# Neural-network predictions

amorphous La53Nb35Ta12 oxide | ML-r²SCAN+rVV10 (remark: a learned potential made the glass) | density 6.00 g/cm³
a-(Al2O3)0.439(TeO2)0.489(TiO2)0.072 | ML-r²SCAN+rVV10 (remark: a learned potential made the glass) | density 4.24 g/cm³
a-Al0.53Si0.47O1.283N0.301 | ML-r²SCAN+rVV10 (remark: a learned potential made the glass) | density 2.84 g/cm³
a-(HfO2)0.98(Y2O3)0.02 | ML-r²SCAN+rVV10 (remark: a learned potential made the glass) | density 9.37 g/cm³
amorphous Fe67B21Nb12 | ML-r²SCAN (remark: a learned potential made the glass) | density 7.54 g/cm³
a-Zr11Sb19Se70 | ML-r²SCAN+rVV10 (remark: a learned potential made the glass) | density 4.96 g/cm³
amorphous SiO₂–K₂O (89.5 mol% SiO₂, 10.5 mol% K₂O) | ML-r²SCAN+rVV10 (remark: a learned potential made the glass) | density 2.23 g/cm³
a-(Al2O3)0.313(SiO2)0.493(CaO)0.173(La2O3)0.02 | ML-r²SCAN+rVV10 (remark: a learned potential made the glass) | density 2.87 g/cm³
amorphous Nb59As6Se16Te19 | ML-r²SCAN+rVV10 (remark: a learned potential made the glass) | density 7.13 g/cm³
a-(SiO2)0.757(B2O3)0.183(SnO2)0.059 | ML-r²SCAN+rVV10 (remark: a learned potential made the glass) | density 2.31 g/cm³
amorphous Mg45Si44Zr11 oxide | ML-r²SCAN+rVV10 (remark: a learned potential made the glass) | density 3.10 g/cm³
a-Ga19Ge18Se63 | ML-r²SCAN+rVV10 (remark: a learned potential made the glass) | density 4.44 g/cm³